Estimated by a model fitted to DFT

interface between Rh (111) and rock salt-type NbC (001) | surrogate r²SCAN+rVV10 (remark: this method has passed no lab check, and failed one on pairs that react) | work of separation: 3.64 J/m²
film of ZrSi (001) on Pt₂Ge (101̄1) | surrogate r²SCAN+rVV10 | work of separation: 3.82 J/m²